Output of a DFT surrogate for materials that may not exist (not first-principles results):

ML-r²SCAN predicts that copper containing dissolved beryllium at 850 kelvin has a free energy of solute segregation to grain boundaries of -0.4 eV.
ML-r2SCAN+U, with HSE06's ε∞ gives MnBSiO₅ (Pnnm, no. 58) a static relative permittivity of 7.
ML-r2SCAN with HSE06 band edges predicts that FeAl/α-Ga₂O₃ (112̄0) (remark: this method failed a lab check) has an n-type barrier height of 0.1 eV.
ML-r2SCAN+rVV10 with HSE06 band edges gives AlTaO₄ (010) [Pbcn]/BaTiO₃ (010) [Amm2] a ΔEv (AlTaO₄ relative to BaTiO₃) of 0.0 eV.
ML-r2SCAN+rVV10 predicts that Sn₂La₆CF (Fm3̄m, no. 225) has a K0 of 65 GPa.
ML-r²SCAN gives Hf8Co4SbP3 (P4/mmm) an intraband plasma frequency of 2.4 eV.
ML-r2SCAN+rVV10 with HSE06 band edges gives Cu(111) on BaO(110) (rock salt structure) an n-type barrier height of 1.0 eV.
ML-r²SCAN predicts that SrHf₄As₆O₂₄ (R3̄, no. 148) has a K0 of 51 GPa.
ML-r2SCAN+rVV10 predicts that amorphous La₀.₃₆Sc₀.₃₆Zr₀.₂₈O₁.₆₄ (remark: a learned potential made the glass) has a Young's modulus E of 111 GPa.
ML-HSE06 + spin-orbit coupling predicts that an In₀.₂₅Ga₀.₇₅As₀.₆₂₅Sb₀.₃₇₅/InAs heterostructure grown on AlAs₀.₂₅Sb₀.₇₅(001) (remark: this method failed a lab check) has a ΔEc (InAs relative to In₀.₂₅Ga₀.₇₅As₀.₆₂₅Sb₀.₃₇₅) of -0.3 eV.
ML-r2SCAN+rVV10 gives HgAg₂Mg₃ (P4/mmm, no. 123) a K0 of 68 GPa.
ML-r2SCAN+rVV10 predicts that amorphous In₀.₅Si₀.₃₄Se₀.₁₆ (remark: a learned potential made the glass) has a Young's modulus E of 51 GPa.
ML-r2SCAN+rVV10 predicts that the (112) surface of Pd8Ga (I4/mmm) has a WF of 5.0 eV.
ML-HSE06 gives Mn on La's site in SrLa2ThN4 (Fmm2) (remark: further charges may be stable) an E(+/0) - E_VBM of 0.5 eV.
ML-r2SCAN+rVV10 gives the (211) face of FeCsTe₂ (I4̄m2, no. 119) (from the bulk band edges) an ionization potential (IP) of 4.3 eV.
ML-r²SCAN predicts that Bi₂PdMo₄O₁₂ (P2₁/c, no. 14) has a static relative permittivity of 24.